Estimated by a model fitted to DFT

surrogate r2SCAN+rVV10 run on B27-TiB (001) on a tetragonal InBi (001) substrate finished: work of separation per unit area = 2 J/m²
surrogate r2SCAN+rVV10 run on hexagonal ZrNi3 (0001) on an orthorhombic YAlO3 (110) substrate (remark: this method failed a lab check: work of separation) finished: work of separation per unit area = 2 J/m²
surrogate r2SCAN+rVV10 run on P6/mmm SrPd5(11-21) on Pnma YAlO3(110) (remark: this method failed a lab check: work of separation) finished: work of separation per unit area = 1.3 J/m²
surrogate r2SCAN+rVV10 run on tetragonal Hf5Te4 (110) on a half-Heusler DyNiSb (110) substrate (remark: this method failed a lab check: work of separation) finished: work of separation per unit area = 1.4 J/m²